{"compound": "orthorhombic CoPt5V2", "space_group": "Amm2", "method": "ML-DFT (r2SCAN)", "states at the Fermi level [per eV per atom]": 0.691}
{"compound": "rhombohedral GePd3Si2", "space_group": "R-3m", "method": "ML-DFT (r2SCAN)", "states at the Fermi level [per eV per atom]": 0.292}
{"compound": "orthorhombic Hf3Pt2Sb3", "space_group": "Cmcm", "method": "ML-DFT (r2SCAN)", "states at the Fermi level [per eV per atom]": 0.381}
{"compound": "hexagonal InY15", "space_group": "P-6m2", "method": "ML-DFT (r2SCAN)", "states at the Fermi level [per eV per atom]": 0.84}